Values estimated by a neural network (not simulated directly).

ML-r2SCAN+rVV10 run on AlAsSe3S (#1), T/K = 300 finished: phonon thermal conductivity for a grain size of 100 nm = 2.39 W/(m K)
ML-r2SCAN+rVV10 run on PdSr6Te5 (#12), T/K = 300 finished: phonon thermal conductivity for a grain size of 100 nm = 2.70 W/(m K)
ML-r2SCAN+rVV10 run on YInS3 (#127), T/K = 300 finished: phonon thermal conductivity for a grain size of 100 nm = 1.58 W/(m K)
ML-r²SCAN run on AlVO4 (Pnc2), at 300 K finished: phonon thermal conductivity for a grain size of 100 nm = 6.4 W/(m K)
ML-r²SCAN run on Cr3KS5 (#12), T/K = 300 finished: phonon thermal conductivity for a grain size of 100 nm = 4.28 W/(m K)
ML-r²SCAN run on Zr3Fe4O12 (#2), T/K = 300 finished: phonon thermal conductivity for a grain size of 100 nm = 2.93 W/(m K)
ML-r2SCAN+rVV10 run on Ga2S3 (#160), T/K = 300 finished: phonon thermal conductivity for a grain size of 100 nm = 5.2 W/(m K)
ML-r²SCAN run on Hf3CaO4F6 (#137), T/K = 300 finished: phonon thermal conductivity for a grain size of 100 nm = 2.37 W/(m K)